Machine-learning estimates, not calculations

## TiTc(110)/Nd(0001) junction
ML-estimated r2SCAN+rVV10 results
interface separation energy: 3.2 J m⁻²

## Cu(001)–Mg-terminated KMgF3(001) interface
ML-estimated r2SCAN+rVV10 results
remark: this method failed a lab check: a work of adhesion's change between two substrates
work of interfacial separation per unit area: 0.5 J m⁻²

## AuSn(10-10)/Rh2P(111) junction
ML-estimated r2SCAN+rVV10 results
interface separation energy: 1.92 J m⁻²

## I-42d CdSnAs2(110) on P-421m BaSe3(100)
ML-estimated r2SCAN+rVV10 results
interface separation energy: 0.57 J m⁻²

## Ce(111)–C-terminated Ti3AlC(111) interface
ML-estimated r2SCAN+rVV10 results
remark: this method has passed no lab check, and failed one on pairs that react
work of interfacial separation per unit area: 3.49 J m⁻²

## CuTe(001)/Ba3SiO5(110) junction
ML-estimated r2SCAN+rVV10 results
remark: this method failed a lab check: work of separation
interface separation energy: 0.36 J m⁻²

## cubic ZnS(110)/AlNbO4(110) junction
ML-estimated r2SCAN+rVV10 results
interface separation energy: 0.63 J m⁻²

## SrHg(111)/LaZn5(11-21) junction
ML-estimated r2SCAN+rVV10 results
interface separation energy: 1.64 J m⁻²

## NiB(111)/NiMnSb(110) junction
ML-estimated r2SCAN+rVV10 results
interface separation energy: 2.61 J m⁻²

## Os(0001)/K2Te(111) junction
ML-estimated r2SCAN+rVV10 results
remark: this method failed a lab check: work of separation
interface separation energy: 0.89 J m⁻²

## Fe(110)/Cr2AlC(10-10) junction
ML-estimated r2SCAN+rVV10 results
interface separation energy: 3.09 J m⁻²

## Os(0001)–rutile-type GeO2(101) interface
ML-estimated r2SCAN+rVV10 results
remark: this method failed a lab check: a work of adhesion's change between two substrates
work of interfacial separation per unit area: 1.91 J m⁻²

## NiSi2(111)/PrBr3(10-10) junction
ML-estimated r2SCAN+rVV10 results
remark: this method failed a lab check: work of separation
interface separation energy: 0.25 J m⁻²

## MgPd(110)/Na2S(111) junction
ML-estimated r2SCAN+rVV10 results
remark: this method failed a lab check: work of separation
interface separation energy: 0.46 J m⁻²

## Yb(100)/MgO(100) junction
ML-estimated r2SCAN+rVV10 results
remark: this method failed a lab check: work of separation
interface separation energy: 0.41 J m⁻²

## Fm-3m Co(110) on I4/mcm Fe2B(101)
ML-estimated r2SCAN+rVV10 results
interface separation energy: 4.12 J m⁻²

## AlTi4N3(0001)/Mg3Nb6O11(0001) junction
ML-estimated r2SCAN+rVV10 results
remark: this method failed a lab check: work of separation
interface separation energy: 1.47 J m⁻²

## PdHg(101)/trigonal Pr2O3(01-11) junction
ML-estimated r2SCAN+rVV10 results
remark: this method failed a lab check: work of separation
interface separation energy: 0.99 J m⁻²

## TaB2(0001)/Ta2N(11-2-1) junction
ML-estimated r2SCAN+rVV10 results
interface separation energy: 5.33 J m⁻²

## Au(100)/BaZnF4(010) junction
ML-estimated r2SCAN+rVV10 results
remark: this method failed a lab check: work of separation
interface separation energy: 0.44 J m⁻²

## P-3m1 ZrTe2(0001) on Fm-3m Cs2PtCl6(111)
ML-estimated r2SCAN+rVV10 results
remark: this method failed a lab check: work of separation
interface separation energy: 0.19 J m⁻²

## Ti3Al(10-10)/hexagonal MoS2(0001) junction
ML-estimated r2SCAN+rVV10 results
remark: this method failed a lab check: work of separation
interface separation energy: 1.95 J m⁻²

## Sb(0001)–Ta-terminated tungsten carbide-type TaN(10−12) interface
ML-estimated r2SCAN+rVV10 results
remark: this method has passed no lab check, and failed one on pairs that react
work of interfacial separation per unit area: 2.43 J m⁻²

## Rh2P(110)/Ba2ZnN2(001) junction
ML-estimated r2SCAN+rVV10 results
remark: this method failed a lab check: work of separation
interface separation energy: 1.26 J m⁻²

## PtTe(0001)/NdCd(111) junction
ML-estimated r2SCAN+rVV10 results
interface separation energy: 1.92 J m⁻²

## Im-3m Cs(110) on Fm-3m NbN(100)
ML-estimated r2SCAN+rVV10 results
interface separation energy: 0.54 J m⁻²

## Si2N2O(010)/SrSi6N8(100) junction
ML-estimated r2SCAN+rVV10 results
interface separation energy: 4.91 J m⁻²

## P63/mmc Sr(0001) on Fm-3m Cs2SnCl6(111)
ML-estimated r2SCAN+rVV10 results
remark: this method failed a lab check: work of separation
interface separation energy: 2.2 J m⁻²

## Fe(110)/In(110) junction
ML-estimated r2SCAN+rVV10 results
interface separation energy: 2.44 J m⁻²

## β-Co(100)/Pt2Si3(10-10) junction
ML-estimated r2SCAN+rVV10 results
interface separation energy: 3.44 J m⁻²

## P-6m2 NbN(10-11) on F-43m GaAs(110)
ML-estimated r2SCAN+rVV10 results
remark: this method failed a lab check: work of separation
interface separation energy: 2.4 J m⁻²

## Pm-3m VTc(110) on Im-3m Cr(110)
ML-estimated r2SCAN+rVV10 results
interface separation energy: 5.7 J m⁻²